Please note that all values here are machine-learned estimates of the indicated method's results, not actual calculations or measurements. Some random noise has been added.

For the E_bind (energy cost of separating the pair) for neutral defects of interstitial N neighboring interstitial Ni in bixbyite In2O3, estimated HSE06 hybrid DFT yields 3.09 eV.
Q: What is the estimated r2SCAN meta-GGA interfacial segregation energy for the Zn_Ge substitutional defect where Cr3Ge (A15) meets Ge(111) (remark: an idealized interface)? A: about -0.72 eV.
For the N-S pair (N_O–Sᵢ) in Hf1 O4 Zr1 (Pc, an ordered alloy), the Eb (positive means attraction) for neutral defects at the estimated HSE06 hybrid DFT level of theory is 1.8 eV.
Next is a complex of fluorine incorporated on the oxygen sublattice and antimony incorporated on the aluminum sublattice in alpha-Al2O3, where estimated HSE06 hybrid DFT puts the binding energy Eb (positive means attraction) for neutral pair from neutral constituents at 1.35 eV.
The estimated r²SCAN+rVV10 value of the relaxed work of separation (cost per unit area of detaching the film, with the impurity on the more favourable face) for TiN(001) in contact with α-MoB-structured MoB(112) across an interface containing F impurities at 1.0e15 cm⁻² (remark: this method has passed no lab check, and failed one on pairs that react) is about 1.07 J/m^2.
We report the estimated HSE06 hybrid DFT binding energy (positive = bound) for neutral pair from neutral constituents for the (Ag_Sn + Au_i) complex in tetragonal tin monoxide as 0.4 eV.
If estimated r2SCAN meta-GGA is used for a single S interstitial in the interfacial region of Zr3In/Si(100) (remark: an idealized interface), the resulting segregation energy is -3.55 eV.
Estimated interfacial segregation energy for substitutional In in the interfacial region of ScNiGa2/Si(100) (remark: an idealized interface) (estimated r2SCAN meta-GGA): about -1.29 eV.
Based on estimated HSE06 hybrid DFT, the binding energy of the complex (positive = bound) for neutral defects for the Cl_i–Li_Sr pair in tetragonal strontium titanate is estimated at 2.5 eV.
Note on a complex of a substitutional Sc dopant and a substitutional H dopant (Sc_Si–H_Si) in diamond cubic Si: complex binding energy (neutral pair from neutral constituents, energy released on pairing) with estimated HSE06 hybrid DFT is 3.1 eV.
With estimated HSE06 hybrid DFT, the neutral-interstitial binding energy for an interstitial O atom held at a cluster of three S substituted next to a vacancy in silicon-I is about 1.4 eV.
The estimated HSE06 hybrid DFT data give the E_b (positive if bound) for neutral defects for the gold-carbon pair (Auᵢ–Cᵢ) in zinc selenide as 1.8 eV.
The estimated r2SCAN meta-GGA prediction for the segregation energy per atom (most stable interface position minus a position inside the semiconductor) of substitutional Sb at the plane of contact between CuAl (relaxed from COD 9017528) and Si(110) (remark: an idealized interface) is -0.80 eV.
Turning to the Cr(110)/fluorite-structured CaF2(111) boundary decorated with H at a dose of 3.0e14 cm^-2 (remark: this method failed a lab check: a work of adhesion's change between two substrates), the estimated r²SCAN+rVV10 relaxed interfacial work of separation amounts to 0.61 J/m^2.
In estimated r2SCAN meta-GGA, the segregation energy per atom (most stable interface position minus a position inside the semiconductor) associated with an extra Zr atom between lattice sites at an interface site in the WSi2 (MoSi2 type)/Ge(110) stack (remark: an idealized interface) is -2.8 eV.
The estimated HSE06 hybrid DFT functional places the E<sub>b</sub> (energy released on pairing) for neutral pair from neutral constituents for As on N's site next to interstitial Ta in beta-Si3N4 (P63/m) at 0.35 eV.
The estimated r²SCAN+rVV10 prediction for the work of separation (relaxed, with the impurity staying on whichever surface gives the lower energy) of Os(0001) on delafossite-structured PdCoO2(01-12) with H at 5.8 atoms per nm² between them (remark: this method has passed no lab check, and failed one on pairs that react) is 2.0 J/m^2.
